# Estimates from a network trained on simulations for possibly hypothetical materials (not calculations)

Within ML-r²SCAN, Sc5CoCu4 (space group P4/mmm) is found to have an electronic density of states at the Fermi level N(E_F) of 0.610 per eV per atom.
BiCo2BGe2O10 (space group P21/m) was studied in ML-r2SCAN+U, where its B/G equals 1.96.
Zn7Cr2Cu14Ge8C (space group I4mm) was studied in ML-r²SCAN, where its volume per atom equals 13.7 Å³/atom.
Cd3InB12AsS25 (space group P-1) was studied in ML-r²SCAN, where its atomisation energy per atom equals 4.32 eV per atom.
Within ML-r²SCAN, Sr3Pt4Cd8 (space group Fm-3m) is found to have an ε_2^inter(1 eV) of 33.8.
Within ML-r2SCAN+U, MnCoAs4O8 (space group P42/mbc) is found to have a zero-point energy of 62.5 meV atom⁻¹.
SiGeSeSO8 (space group Pna21) was studied in ML-r2SCAN+rVV10, where its vibrational Helmholtz free energy at 298 K equals 68 meV atom⁻¹.
Eu2GaCo5Pt8 (space group P4/mmm) was studied in ML-r²SCAN, where its universal elastic anisotropy (A_U) equals 0.34.